Properties predicted by machine learning for known or invented materials (not simulated directly)

At the ML-r²SCAN level, intermetallic LaScIr in C2/m shows a plasma frequency of 2.9 eV. At the ML-r²SCAN level, thallium lead selenide (TlPbSe2) in Pmmn shows a plasma frequency of 3.4 eV. According to ML-r²SCAN, Sc8RhZn2 in C2/m has a plasma frequency of 1.6 eV. At the ML-r²SCAN level, intermetallic LaAg2Ga in Amm2 shows a plasma frequency of 3.2 eV.